Learned estimates of DFT results for real and hypothetical materials (not first-principles results):

With ML-r2SCAN with HSE06 band edges, we obtain for a MgCu2/ZnO(0001) Schottky junction (remark: this method failed a lab check) an electron barrier of -0.44 eV.
With ML-r2SCAN, we obtain for Al0.87Ti0.07Mg0.06OxNy glass (N/(N+O) = 0.33) (remark: a learned potential made the glass) an estimated gap with tail states of 2.41 eV.
Calculations on monoclinic In7PdAs8S32 [C2] with ML-r2SCAN+rVV10 yield a hole mass of 5.0 m_e.
Calculations on Cu3Au(111) on PtSi(111) (MnP structure) with ML-r2SCAN+rVV10 (remark: this method failed a lab check) yield a work of separation of 2.63 J/m².
Calculations on Ag2Zn [Cmcm] with ML-r2SCAN yield a bulk modulus of 106 GPa.
Calculations on trigonal Nb3SeI3Br4 [P3m1] with ML-r2SCAN yield an electronic permittivity by r2SCAN of 7.05.
With ML-HSE06, we obtain for orthorhombic Ti2SrO5(001) surface [Pnma] (from the bulk band edges) an ionization energy of 7.31 eV.
Calculations on La2O2Se(0001) (P-3m1) contacted by TiW(111) (Fd-3m) [bcc (111)] with ML-r2SCAN+rVV10 with HSE06 band edges (remark: this method failed a lab check) yield an electron barrier of 0.79 eV.
With ML-r2SCAN, we obtain for a TiNiGa/Si(100) Schottky junction, with Ge segregated at the interface an interface energy of 0.72 J/m².
Calculations on monolayer SnS2 on Cd(0001) with ML-r2SCAN+rVV10 yield a unrelaxed work of separation of 0.55 J/m².
With ML-r2SCAN+U+rVV10, we obtain for TlMnBr3 [P63cm] (remark: without LO-TO splitting) a highest zone-center phonon of 215 cm⁻¹.
With ML-r2SCAN+rVV10 with HSE06 band edges, we obtain for BaGeO3(001) (P212121) contacted by TiSi2(010) (Cmcm) (remark: this method failed a lab check) an electron barrier of 0.29 eV.